{"compound": "amorphous La0.58Ge0.27Ca0.15OxNy (N/(N+O) = 0.4)", "method": "ML-r2SCAN meta-GGA", "remark": "a learned potential made the glass", "static dielectric constant ε0": 22.5}
{"compound": "amorphous Si0.52B0.43Y0.05O1.76", "method": "ML-r2SCAN meta-GGA", "remark": "a learned potential made the glass", "static dielectric constant ε0": 4.16}
{"compound": "amorphous Sn0.66Mg0.34O1.66", "method": "ML-r2SCAN meta-GGA", "remark": "a learned potential made the glass", "static dielectric constant ε0": 13.6}
{"compound": "amorphous Al0.75B0.19Ca0.06O1.47", "method": "ML-r2SCAN meta-GGA", "remark": "a learned potential made the glass", "static dielectric constant ε0": 7.8}
{"compound": "amorphous Al0.41Zn0.3In0.29O1.35", "method": "ML-r2SCAN meta-GGA", "remark": "a learned potential made the glass", "static dielectric constant ε0": 11.8}
{"compound": "amorphous Si88Fe12 oxynitride with 66% N", "method": "ML-r2SCAN meta-GGA", "remark": "a learned potential made the glass", "static dielectric constant ε0": 7.9}
{"compound": "amorphous Hf0.81La0.19OxNy (N/(N+O) = 0.31)", "method": "ML-r2SCAN meta-GGA", "remark": "a learned potential made the glass", "static dielectric constant ε0": 23.4}
{"compound": "amorphous Ti0.49Zr0.41Pb0.1O1.9", "method": "ML-r2SCAN meta-GGA", "remark": "a learned potential made the glass", "static dielectric constant ε0": 26.7}
{"compound": "amorphous Ge0.35In0.34W0.31O2.14", "method": "ML-r2SCAN meta-GGA", "remark": "a learned potential made the glass", "static dielectric constant ε0": 10.3}
{"compound": "amorphous Al0.69Zr0.26P0.05O1.68", "method": "ML-r2SCAN meta-GGA", "remark": "a learned potential made the glass", "static dielectric constant ε0": 11.7}
{"compound": "amorphous Lu0.46Si0.24Al0.21La0.09O1.62", "method": "ML-r2SCAN meta-GGA", "remark": "a learned potential made the glass", "static dielectric constant ε0": 11.7}
{"compound": "amorphous Ta0.6Nb0.26La0.14O2.36", "method": "ML-r2SCAN meta-GGA", "remark": "a learned potential made the glass", "static dielectric constant ε0": 20.3}
{"compound": "amorphous Si0.83Te0.17O2", "method": "ML-r2SCAN meta-GGA", "remark": "a learned potential made the glass", "static dielectric constant ε0": 5.13}
{"compound": "amorphous Ta48Al31Fe21 oxide", "method": "ML-r2SCAN meta-GGA", "remark": "a learned potential made the glass", "static dielectric constant ε0": 14.0}
{"compound": "amorphous Hf0.69Al0.31O1.845", "method": "ML-r2SCAN meta-GGA", "remark": "a learned potential made the glass", "static dielectric constant ε0": 16.2}
{"compound": "amorphous Si53K27B13Na7 oxide", "method": "ML-r2SCAN meta-GGA", "remark": "a learned potential made the glass", "static dielectric constant ε0": 5.47}
{"compound": "amorphous Hf0.71Ta0.12Al0.11Si0.06O2.005", "method": "ML-r2SCAN meta-GGA", "remark": "a learned potential made the glass", "static dielectric constant ε0": 16.9}
{"compound": "amorphous Al0.77Ca0.23OxNy (N/(N+O) = 0.24)", "method": "ML-r2SCAN meta-GGA", "remark": "a learned potential made the glass", "static dielectric constant ε0": 10.1}
{"compound": "amorphous Al0.44Ti0.3Hf0.26O1.78", "method": "ML-r2SCAN meta-GGA", "remark": "a learned potential made the glass", "static dielectric constant ε0": 16.4}
{"compound": "amorphous B57N8Te35 (2.649 g/cm3)", "method": "ML-r2SCAN meta-GGA", "remark": "a learned potential made the glass", "static dielectric constant ε0": 16.6}
{"compound": "amorphous Zr29La27Ti26W18 oxide", "method": "ML-r2SCAN meta-GGA", "remark": "a learned potential made the glass", "static dielectric constant ε0": 21.9}
{"compound": "amorphous Si0.81Al0.11B0.08O1.905", "method": "ML-r2SCAN meta-GGA", "remark": "a learned potential made the glass", "static dielectric constant ε0": 3.96}
{"compound": "amorphous Ge15Mg11Se74", "method": "ML-r2SCAN meta-GGA", "remark": "a learned potential made the glass", "static dielectric constant ε0": 8.9}
{"compound": "amorphous As33Se22Si22Te23", "method": "ML-r2SCAN meta-GGA", "remark": "a learned potential made the glass", "static dielectric constant ε0": 10.7}